These calculated values have been blurred a little, so none is exact

We ran approximate HSE06 on the nearest-neighbour pair of one S atom in place of a host O atom and a single O interstitial in alpha-quartz SiO2 (P3221) and found that its 0/-2 thermodynamic level (from VBM) is 5.32 eV.
We ran approximate HSE06 on As on N's site next to Mg on Ga's site in wurtzite GaN (remark: As_N–Mg_Ga(+3) has rearranged away from the named sites; As_N–Mg_Ga can rearrange into a lower defect) and found that its +3/0 ionization level above the VBM is 0.35 eV.